At the ML-r²SCAN level, the PtSn2/diamond(110) interface shows an interface energy of 4.36 J/m².
At the ML-r²SCAN level, the TiAl3/AlGaSb2(001) interface shows an interface energy of 1.14 J/m².
According to ML-r²SCAN, Y2C on GaN(0001) has an interface energy of -1.29 J/m².
According to ML-r²SCAN, the YSe/AlGaAs2(110) interface has an interface energy of 0.05 J/m².
According to ML-r²SCAN, the Ag3In/Cd2SeTe(001) interface has an interface energy of 0.45 J/m².
According to ML-r²SCAN, W2B on SiGe(110) has an interface energy of 1.70 J/m².
According to ML-r²SCAN, the YTe/Ge(111) interface has an interface energy of 0.01 J/m².
At the ML-r²SCAN level, the PtTe/Si(110) interface, with S segregated at the interface shows an interface energy of -0.01 J/m².
At the ML-r²SCAN level, VCoSi on AlGaAs2(001) shows an interface energy of 1.84 J/m².
At the ML-r²SCAN level, the CrSi/Ge(110) interface shows an interface energy of 1.61 J/m².
At the ML-r²SCAN level, the TiS/AlN(000-1) interface shows an interface energy of 1.49 J/m².
At the ML-r²SCAN level, the Zr5Ge3/Cd2SeTe(110) interface shows an interface energy of 0.19 J/m².
According to ML-r²SCAN, the HfNi2Si2/InAlAs2(001) interface has an interface energy of 1.00 J/m².
According to ML-r²SCAN, the IrGe/InGaAs2(110) interface has an interface energy of 0.86 J/m².
According to ML-r²SCAN, the HfIr3/6H-SiC(0001) interface has an interface energy of 1.35 J/m².
At the ML-r²SCAN level, the NbCr2/Si(001) interface shows an interface energy of 0.51 J/m².
According to ML-r²SCAN, the Eu/O-terminated diamond(110) interface has an interface energy of -2.95 J/m².
At the ML-r²SCAN level, the GdB6/c-BN(110) interface shows an interface energy of 3.83 J/m².
According to ML-r²SCAN, VAu2 on O-terminated diamond(001) has an interface energy of -2.92 J/m².
At the ML-r²SCAN level, the MgPd/CdSe(0001) interface shows an interface energy of 0.11 J/m².
At the ML-r²SCAN level, the Zr5Ge3/ZnO(10-10) interface shows an interface energy of -1.46 J/m².
At the ML-r²SCAN level, the YZn12/InAs(110) interface shows an interface energy of 0.63 J/m².
According to ML-r²SCAN, the NbRh/H-terminated diamond(001) interface has an interface energy of 2.37 J/m².
At the ML-r²SCAN level, the TiIr/InP(001) interface shows an interface energy of 0.42 J/m².
At the ML-r²SCAN level, the ScAl3/ZnSe(001) interface shows an interface energy of 0.02 J/m².
According to ML-r²SCAN, the PtSn2/AlSb(001) interface has an interface energy of 0.40 J/m².
At the ML-r²SCAN level, the ScPt3/AlGaN2(000-1) interface shows an interface energy of 1.44 J/m².
At the ML-r²SCAN level, the PdCoO2/AlAs(001) interface shows an interface energy of -3.71 J/m².
At the ML-r²SCAN level, YIr on O-terminated diamond(111) shows an interface energy of -5.65 J/m².
According to ML-r²SCAN, the V2H/3C-SiC(001) interface has an interface energy of 1.46 J/m².
At the ML-r²SCAN level, the Ca2In/Si(111) interface, with Er segregated at the interface shows an interface energy of -0.20 J/m².
At the ML-r²SCAN level, the ZrC/ZnO(0001) interface shows an interface energy of -3.65 J/m².